rhombohedral BaTiO₃ (112̄0)/Si₂N₂O (010) interface by ML-r2SCAN+rVV10 with HSE06 band edges -> valence-band edge of BaTiO₃ above that of Si₂N₂O -1.3 eV
NaBr (100)/CsS (011) interface by ML-r2SCAN+rVV10 with HSE06 band edges -> valence-band edge of NaBr above that of CsS -2.9 eV
WSe₂ (0001)/BaZrN₂ (001) interface by ML-r2SCAN+rVV10 with HSE06 band edges -> valence-band edge of WSe₂ above that of BaZrN₂ -0.7 eV
GaP (111)B/WSe₂ (0001) interface by ML-r2SCAN+rVV10 with HSE06 band edges -> valence-band edge of GaP above that of WSe₂ 0.5 eV
Cu₂ZnGeS₄ (001)/Bi₂Al₄O₉ (010) interface, lattice match 4 by ML-r2SCAN+rVV10 with HSE06 band edges -> valence-band edge of Cu₂ZnGeS₄ above that of Bi₂Al₄O₉ 2.1 eV
C2/c CaGa4O7(20-1) on P42/mnm TiO2(100) by ML-r2SCAN+rVV10 with HSE06 band edges -> valence-band edge of CaGa₄O₇ above that of TiO₂ -0.1 eV
SrZrN₂ (101̄4)/ZnAs (010) interface by ML-r2SCAN+rVV10 with HSE06 band edges -> valence-band edge of SrZrN₂ above that of ZnAs -0.5 eV
RuSb₂ (010)/ZnGa₂O₄ (110) interface by ML-r2SCAN+rVV10 with HSE06 band edges -> valence-band edge of RuSb₂ above that of ZnGa₂O₄ 2.9 eV
R-3m Bi2Se3(0001) on P21/c La2SiO5(10-1) by ML-r2SCAN+rVV10 with HSE06 band edges -> valence-band edge of Bi₂Se₃ above that of La₂SiO₅ 1.2 eV
I41/amd HfSiO4(101) on Cmcm DyCl3(010) by ML-r2SCAN+rVV10 with HSE06 band edges (remark: 4f levels left out) -> valence-band edge of HfSiO₄ above that of DyCl₃ 1.6 eV
RbF (100)/cubic LaAlO₃ (110) interface by ML-r2SCAN+rVV10 with HSE06 band edges -> valence-band edge of RbF above that of LaAlO₃ -2.5 eV
Mg₂Ge (111)/Ba₂ZnN₂ (110) interface by ML-r2SCAN+rVV10 with HSE06 band edges -> valence-band edge of Mg₂Ge above that of Ba₂ZnN₂ 1.2 eV